# Estimates from a network trained on simulations (not simulated directly)

scandium yttrium chloride ScY$_{15}$Cl$_{48}$ (space group Cm), (100) surface plane by ML-r2SCAN+rVV10 → surface energy 0.18 J/m2
Nb–Ti–Ge–O glass (19.8 at.% Nb, 7.2 at.% Ti, 3 at.% Ge and 70 at.% O) by ML-r2SCAN+rVV10 (remark: a learned potential made the glass) → formation energy -2.84 eV/atom
amorphous Si18S68Se14 by ML-r2SCAN+rVV10 (remark: a learned potential made the glass) → formation energy -0.27 eV/atom
cesium potassium tantalum oxide CsKTaO$_{4}$ (space group P2$_{1}$/m) by ML-DFT-r2SCAN → hole mass 8.8 m_e